Output of a DFT surrogate for materials that may not exist (not calculations):

With ML-r2SCAN meta-GGA, we obtain for a (114)-oriented surface of La3Tl2Ga4Si2 [P4mm] an E_vac − EF of 3.69 eV.
With ML-r2SCAN+rVV10 with HSE06 band edges, we obtain for Sb(0001) on LaScO3(010) (orthorhombic perovskite structure) an n-type Schottky barrier of 2.94 eV.
With ML-GW (G₀W₀@HSE06), we obtain for Mn2Zn2O7 [Fd-3m] a predicted VBM–CBM gap of 0.76 eV.
Calculations on PrBi2O4Br [P4/mmm] with ML-r2SCAN meta-GGA yield a total (electronic + ionic) dielectric constant of 29.8.
Calculations on Zn (0001)/1L-ZrS3 with ML-r2SCAN+rVV10 with HSE06 band edges (remark: this method failed a lab check) yield an n-type Schottky barrier of 0.09 eV.
With ML-r2SCAN meta-GGA, we obtain for crystalline Co3HfC4 in contact with a-HfO2 (remark: a learned potential made the glass) an unrelaxed W_sep of 2.02 J m⁻².
Calculations on C10H14ClTa3O2 [Cc] with ML-r2SCAN+rVV10 yield a mh* of 12.3 m_0.
Calculations on vacancy-mediated O self-diffusion in BaLaMgRuO6 [R3] (ion charge: -2, path: the easiest) with ML-r2SCAN on a learned potential's paths yield a migration energy barrier of 0.86 eV.
Calculations on the (011) surface of CSe2 [Cmce] with ML-r2SCAN+rVV10 yield a specific surface energy of 0.13 J m⁻².
Calculations on amorphous Lu37In24Sn24Zn15 oxide with ML-r2SCAN+rVV10 (remark: a learned potential made the glass) yield a gravimetric density of 7.61 g/cm3.
With an ML model of the study of a defect (r2SCAN+rVV10, against HSE06's band edges), we obtain for substitutional vanadium on the Sn site in SnGeTe2 [Pm] (remark: further charges may be stable) a defect formation energy for a midgap Fermi level, minimized over the allowed atomic chemical potentials of 0.52 eV.
With ML-r2SCAN with HSE06's shift, we obtain for non-crystalline Sn0.69Al0.21Si0.1O1.9 (remark: a learned potential made the glass; this method failed a lab check) a predicted Tauc gap energy ET of 2.76 eV.
With ML-HSE06 + spin-orbit coupling, we obtain for the interface of Si0.75Ge0.125Sn0.125 with InxAl1−xAs (x = 0.6875) grown on Si0.75Ge0.25(001) (remark: this method failed a lab check) a valence-band edge of Si0.75Ge0.125Sn0.125 above that of In0.6875Al0.3125As of 0.05 eV.
With ML-r2SCAN+rVV10, we obtain for F-43m GaSb (110) covered by I4/mmm BaO2 (001) (remark: this method failed a lab check) a work of separation W_sep of 0.37 J m⁻².
With ML-HSE06 hybrid DFT, we obtain for Cu2CoScO5 [Pna21] a predicted VBM–CBM gap of 2.57 eV.
Calculations on Nb(110) on GaPO4(01−12) (berlinite structure) with ML-r2SCAN+rVV10 with HSE06 band edges yield an n-type Schottky barrier of 2.28 eV.
With ML-r2SCAN meta-GGA, we obtain for non-crystalline zirconium scandium hafnium oxynitride (Sc/(Zr+Sc+Hf) = 0.25, Hf/(Zr+Sc+Hf) = 0.25, N/(N+O) = 0.15) (remark: a learned potential made the glass) an ε(0) of 23.9.
Calculations on an YCu5 contact to InGaAs2 (110) with ML-r2SCAN with HSE06 band edges (remark: this method failed a lab check) yield an n-type Schottky barrier of -0.22 eV.
Calculations on a neutral O vacancy in Lu2ZrO5 [P-1] (O-rich) with ML-r2SCAN meta-GGA yield a formation energy of 6.64 eV.
With ML-HSE06 hybrid DFT, we obtain for Sr2Mg6Mn7PtO24 [P1] a predicted VBM–CBM gap of 2.65 eV.
Calculations on zircon DyVO4 with ML-HSE06, on the structure from r2SCAN yield an ion-clamped dielectric constant from the HSE06 hybrid functional of 3.80.
With ML-r2SCAN meta-GGA, we obtain for amorphous Hf84Zr16 oxynitride with 28% N (remark: a learned potential made the glass) an ε(0) of 23.7.
With an ML model of a dielectric-dependent hybrid + spin-orbit coupling, we obtain for the interface of SrHfO3 with SrxPb1−xSnO3 (x = 0.5) grown on Ba0.5Pb0.5SnO3(001) (remark: this method failed a lab check) a valence-band edge of SrHfO3 above that of Sr0.5Pb0.5SnO3 of -0.83 eV.
Calculations on CuSiNi7Au2 [Cmmm] with ML-r2SCAN meta-GGA yield an E_form of -0.05 eV/atom.
With ML-HSE06 hybrid DFT, we obtain for Te2Br [Pnma] a predicted VBM–CBM gap of 0.75 eV.
Calculations on TiTe2/1L-MoSSe (Se side down) with ML-r2SCAN+rVV10 yield an unrelaxed work of adhesion of 0.28 J m⁻².
Calculations on Sr3TeS2 [P-3m1] (temperature: 300 K) with ML-r2SCAN+rVV10 yield a lattice thermal conductivity without isotope scattering of 5.1 W/m-K.
With ML-r2SCAN meta-GGA, we obtain for K3Cu3Nb2Se8 [C2/c] a bulk modulus of 18.9 GPa.
Calculations on a ScGa contact to AlN (10-10) with ML-r2SCAN with HSE06 band edges (remark: this method failed a lab check) yield an n-type Schottky barrier of 2.41 eV.
With ML-r2SCAN+rVV10, we obtain for I4/mmm NbPd3 (001) covered by Fm-3m HfN (100) (remark: this method failed a lab check) a work of separation W_sep of 3.25 J m⁻².
With ML-r2SCAN+rVV10, we obtain for Rb2HfTaTe6 [Fm-3m] a predicted VBM–CBM gap of 0.00 eV.
Calculations on the point defect Sb_Sn in CdSnF6 [R-3] with ML-HSE06 hybrid DFT (remark: further charges may be stable) yield a donor level (+/0) above Ev of 5.34 eV.